Properties predicted by machine learning for possibly hypothetical materials (not first-principles results):

compound; symmetry; system; functional; result
YPd6Mg12; R-3m; -; ML-r2SCAN; imaginary part of the dielectric constant due to interband transitions at 1.5 eV 16.0
Y4CuRh3; Pmmm; -; ML-r2SCAN; K/G 2.84
Ti3Fe4As4; Pm; -; ML-r2SCAN; ωp,min 0.88 eV
trigonal CrLuSb₂; P3m1, #156; -; ML-r2SCAN+rVV10; absolute spin polarisation at the Fermi level 11.7 %
hexagonal TiCu₃Y₂; P6₃/mmc, #194; -; ML-r2SCAN; λ_dip (reflectance) 496 nm
Mg3NiIr2In3; P1; -; ML-r2SCAN; longitudinal acoustic velocity 4.18 km/s
monoclinic RbSiAg₅S₂O₁₂; C2/m, #12; -; ML-HSE06; estimated minimum direct band gap 2.40 eV
SnP4O11; P21/c; -; ML-r2SCAN+U shifted to the HSE06 gap; direct absorption onset at α = 10 μm⁻¹ 6.26 eV
rhombohedral Mn₁₂Ge₅; R32, #155; -; ML-r2SCAN; density of states at the Fermi level 0.62 per eV per atom
orthorhombic ScCuNa₂F₇; Pnma, #62; -; ML-r2SCAN; E(next same-spin CB) − E(lowest CB) 0.01 eV
trigonal ordered Ba₀.₅Sr₀.₅Ga₂Ni; P-3m1, #164; -; ML-r2SCAN; ρ × λ (best axis) 11.8 ×10⁻¹⁶ Ω m²
TiNb6Ir2; C2/m; -; ML-r2SCAN; LSPR quality factor −ε′/ε″ (λ = 633 nm) 0.26
BaTa2Se6; P-31m; at 300 K; ML-r2SCAN; c-axis lattice thermal conductivity 0.83 W/m·K
YbP5; P21; -; ML-r2SCAN; unscreened Drude plasma energy 0.93 eV
orthorhombic TlCs₂Te₂Se; Ibam, #72; -; ML-r2SCAN+rVV10; density of states effective mass of holes 2.81 m_e
Mg2OAl4; I4/mmm; -; ML-r2SCAN; imaginary part of the dielectric constant due to interband transitions at 0.5 eV 63